Estimates for ideal, clean interfaces

With ML-estimated r2SCAN+rVV10, we obtain for LaOF (100) on top of monoclinic Ga₂O₃ (100) a work of separation W_sep of 1.08 J/m2.
Calculations on MgF₂ (100) on top of CrN (100) with ML-estimated r2SCAN+rVV10 yield a work of separation W_sep of 1.2 J/m2.
Calculations on LaPb₃ (100) on top of BaS₃ (100) with ML-estimated r2SCAN+rVV10 (remark: this method failed a lab check: work of separation) yield a work of separation W_sep of 1.86 J/m2.
With ML-estimated r2SCAN+rVV10, we obtain for PtIn₂ (110) on top of NaO (101̄0) (remark: this method failed a lab check: work of separation) a work of separation W_sep of 1.09 J/m2.
With ML-estimated r2SCAN+rVV10, we obtain for Cu₃Au (100) on top of Cu₂ZnGeTe₄ (001) (remark: this method failed a lab check: work of separation) a work of separation W_sep of 1.9 J/m2.
With ML-estimated r2SCAN+rVV10, we obtain for CoSn (0001) on top of HfTe₂ (0001) a work of separation W_sep of 0.87 J/m2.
With ML-estimated r2SCAN+rVV10, we obtain for Pm-3m ScPd3(110) on Fm-3m Li2Te(111) (remark: this method failed a lab check: work of separation) a work of separation W_sep of 1.49 J/m2.
Calculations on Ta₂GaC (0001) on top of La₂O₂S (0001) with ML-estimated r2SCAN+rVV10 (remark: this method failed a lab check: work of separation) yield a work of separation W_sep of 1.69 J/m2.
With ML-estimated r2SCAN+rVV10, we obtain for HfSi₂ (010) on top of Mg₄Nb₂O₉ (0001) (remark: this method failed a lab check: work of separation) a work of separation W_sep of 1.17 J/m2.
Calculations on Imm2 Cu2SnTe3(101) on P-3m1 Ti2O(0001) with ML-estimated r2SCAN+rVV10 yield a work of separation W_sep of 2.96 J/m2.
With ML-estimated r2SCAN+rVV10, we obtain for NiB (111) on top of LiC (101) (remark: this method failed a lab check: work of separation) a work of separation W_sep of 0.76 J/m2.
Calculations on Pt(111) on MoC(10−11) (tungsten carbide structure) with ML-estimated r2SCAN+rVV10 (remark: this method has passed no lab check, and failed one on pairs that react) yield a work of separation W_sep of 4.33 J/m2.
Calculations on P4/mbm Ta3B2(110) on R-3 MgTiO3(0001) with ML-estimated r2SCAN+rVV10 (remark: this method failed a lab check: work of separation) yield a work of separation W_sep of 2.19 J/m2.
With ML-estimated r2SCAN+rVV10, we obtain for Sc₃InN (110) on top of Nb₃B₂ (100) a work of separation W_sep of 3.42 J/m2.
With ML-estimated r2SCAN+rVV10, we obtain for Pm-3m ThTe(100) on Pm-3m NbIr3(111) a work of separation W_sep of 4.46 J/m2.
Calculations on Ti₅Al₂C₃ (0001) on top of LaNbO₄ (110) with ML-estimated r2SCAN+rVV10 (remark: this method failed a lab check: work of separation) yield a work of separation W_sep of 1.63 J/m2.
With ML-estimated r2SCAN+rVV10, we obtain for cubic La (111) on top of Sr₄As₂O (001) (remark: this method failed a lab check: work of separation) a work of separation W_sep of 0.94 J/m2.
With ML-estimated r2SCAN+rVV10, we obtain for VN (100) on top of RuTe₂ (100) (remark: this method failed a lab check: work of separation) a work of separation W_sep of 1 J/m2.
Calculations on MgAu (111) on top of NiGe (101) with ML-estimated r2SCAN+rVV10 yield a work of separation W_sep of 2.06 J/m2.
Calculations on PrOI (001) on top of NiO (100) with ML-estimated r2SCAN+rVV10 yield a work of separation W_sep of 0.37 J/m2.
Calculations on Fm-3m Ag(110) on Fd-3m Bi2Ir2O7(110) with ML-estimated r2SCAN+rVV10 yield a work of separation W_sep of 1.53 J/m2.
With ML-estimated r2SCAN+rVV10, we obtain for Fm-3m RbF(100) on Cmce Bi2TeO6(010) a work of separation W_sep of 0.79 J/m2.
Calculations on Pt₂Ge (101̄1) on top of Ga (100) with ML-estimated r2SCAN+rVV10 yield a work of separation W_sep of 2.73 J/m2.
Calculations on ZrTe (101̄1) on top of ScNi₂ (110) with ML-estimated r2SCAN+rVV10 yield a work of separation W_sep of 3.1 J/m2.
Calculations on CaIn₂P₂ (0001) on top of Cu₂S (102) with ML-estimated r2SCAN+rVV10 yield a work of separation W_sep of 1.29 J/m2.
With ML-estimated r2SCAN+rVV10, we obtain for PbF₂ (111) on top of Ba₂OTe (001) a work of separation W_sep of 0.45 J/m2.
Calculations on CuSe₂ (010) on top of AlInN₂ (010) [wurtzite (10-10)] with ML-estimated r2SCAN+rVV10 (remark: this method failed a lab check: work of separation) yield a work of separation W_sep of 0.82 J/m2.
Calculations on Cmcm HfTe5(010) on P63/mmc V2GaC(0001) with ML-estimated r2SCAN+rVV10 yield a work of separation W_sep of 2.23 J/m2.
Calculations on Mg₃Sb₂ (0001) on top of Rb₂O (111) with ML-estimated r2SCAN+rVV10 yield a work of separation W_sep of 1.23 J/m2.
Calculations on YIr₂ (111) on top of AlB₂ (0001) with ML-estimated r2SCAN+rVV10 yield a work of separation W_sep of 4.41 J/m2.
Calculations on Co₂Al₉ (001) on top of YNiSb (110) with ML-estimated r2SCAN+rVV10 (remark: this method failed a lab check: work of separation) yield a work of separation W_sep of 2.33 J/m2.
With ML-estimated r2SCAN+rVV10, we obtain for Cr₃C (010) on top of TaN (101̄0) (P6̄2m) a work of separation W_sep of 5.19 J/m2.